Predictions of a model fitted to DFT for known or invented materials (not simulated directly)

[ML-r2SCAN] Si3PdO8 [P-1]: bulk modulus B = 39.7 GPa
[ML-r2SCAN] Zr2VFe3 [P63/mmc]: intraband plasma frequency = 2.64 eV
[ML-r2SCAN with HSE06 band edges] IrGe/SiGe(110) stack (remark: this method failed a lab check): n-type barrier height = 0.84 eV
[ML-r2SCAN] Sn3(AsO4)F3 [P1] (remark: without LO-TO splitting): highest phonon wavenumber at q = 0 (without LO–TO splitting) = 830 cm⁻¹
[ML-r2SCAN+rVV10] non-crystalline Y0.92Al0.08OxNy (N/(N+O) = 0.4) (remark: a learned potential made the glass): formation energy relative to the pure elements = -2.84 eV per atom
[ML-GW (G0W0@HSE06)] Al7AgSnS12 [C2/c]: predicted electronic band gap = 3.95 eV
[ML-RPBE] Nb2Rh3As2 [R3m], (0001) surface: E_ads(O) from RPBE = 0.26 eV
[ML-HSE06] Ag2NiMn2O6 [R-3]: predicted electronic band gap = 2.47 eV
[ML-r2SCAN+rVV10] YErH2Cl4 [P-1]: electron band mass = 2.39 m₀
[ML-r2SCAN+rVV10] monolayer BiOBr on 1T-TaSe2: ideal work of separation (unrelaxed) = 0.23 J m-2
[ML-r2SCAN] hafnium metal (Hf) [Im-3m], dilute Co impurity: solution energy E_sol (elemental solute reference) = 0.62 eV
[ML-r2SCAN] amorphous Si58Ta42 oxide (remark: a learned potential made the glass): energy of formation (E_form) = -2.92 eV per atom